None of the values below was calculated or measured; each is a machine-learned estimate of what the named method would yield. Some random noise has been added.

The surrogate r2SCAN+rVV10 result for the relaxed work of separation (impurity left on the energetically preferred surface) of the TiAl(101)/fluorite-structured CaF2(111) boundary decorated with 4.9 atoms of titanium per square nanometre (remark: this method failed a lab check: a work of adhesion's change between two substrates) is 0.80 J/m^2.
When Ag(001) on tugarinovite-structured MoO2(100) with nitrogen at a dose of 3.7e14 cm^-2 where the two meet (remark: this method has passed no lab check, and failed one on pairs that react) is treated with surrogate r2SCAN+rVV10, the work of separation after relaxation is 1.10 J/m^2.
For a film of Pd(001) on cubic perovskite-structured SrMoO3(110) with manganese at 1/3 monolayer coverage at the interface (remark: this method has passed no lab check, and failed one on pairs that react), the surrogate r2SCAN+rVV10 relaxed work of separation (cost per unit area of detaching the film, with the impurity on the more favourable face) is 2.4 J/m^2.
The relaxed adhesion energy (work per area to split the interface, minimized over which surface keeps the impurity) obtained with surrogate r2SCAN+rVV10 for Al(111) bonded to HfO2(101) (tetragonal zirconia type) with 8.9e14 hydrogen atoms per square centimetre in between (remark: this method failed a lab check: a work of adhesion's change between two substrates) is about 0.92 J/m^2.
